| Crystal | Space group | Functional | Electron-phonon resistivity at 300 K [μΩ cm] |
|---|---|---|---|
| ScTi<sub>2</sub>O | Cmmm | ML-r²SCAN | 27 |